The following values are all machine-learning estimates of the named functional's results, rather than calculations or measurements. Some random noise has been added.

With the ML-predicted HSE06 functional, the binding energy for Al substituting for Zn directly beside a vacancy left by a missing Zn atom in zinc-blende ZnSe (remark: all defects neutral) works out to 2.7 eV.
For a cluster of two Sb and one C substituted next to a vacancy in Ge, ML-predicted HSE06 gives the full dissociation energy (cost of separating the cluster into a vacancy and individual dopants, all neutral) as 3.3 eV.
Note that the ML-predicted r2SCAN film-substrate work of separation (including relaxation, with the impurity remaining on the surface where it is more stable) for the W(110)/rock salt-type TiC(001) interface with C at 1/2 monolayer coverage (remark: not checked against measurements) is 3.2 J/m².
The value we adopt for the ML-predicted HSE06 pairing energy (isolated neutral defects minus neutral pair, positive if bound) of an interstitial Fe atom as a nearest neighbour of the Mn-on-Si substitution in SiGe (F-43m) is 2.4 eV.
The bulk-to-interface segregation energy for the CuSe2/Si(001) heterointerface hosting a single Ga atom replacing Si (remark: an idealized interface), according to ML-predicted r2SCAN, is about -1.05 eV.
According to ML-predicted HSE06, the defect-defect binding energy for the nearest-neighbour pair of interstitial Mn and interstitial Zr in Ge (remark: all defects neutral) equals 1.8 eV.
Checked the ML-predicted HSE06 neutral-interstitial binding energy for a single Ni interstitial trapped by a vacancy whose nearest neighbours include four S in silicon and got 0.6 eV.
With exchange and correlation described by ML-predicted r2SCAN, the minimum segregation energy (interface minus semiconductor interior, at the most favourable site) for an interface between amorphous Ta0.7Ga0.3O2.2 and Si(001) containing Cu at an interstitial site (remark: an idealized interface; a learned potential made the glass) is about -0.7 eV.
With exchange and correlation described by ML-predicted HSE06, the neutral complex binding energy for the 1NN complex of substitutional N on the Si site with Pt occupying one Ge site in SiGe is 1.08 eV.
The ML-predicted HSE06 prediction for the pair stabilization energy (energy saved by combining two neutral defects into a neutral complex) of the nearest-neighbour pair of Na on the In sublattice and Si on the P sublattice in InP is 0.22 eV.
Q: What is the ML-predicted HSE06 defect-pair binding energy (all species neutral, positive for attraction) for an extra Nb atom between lattice sites immediately neighbouring substitutional H on the O site in In2O3? A: about 0.49 eV.
As for the Ti interstitial directly beside Mo at an interstitial site in Al2O3 (R-3c) (remark: all defects neutral), the pairwise binding energy with ML-predicted HSE06 comes out at 0.9 eV.
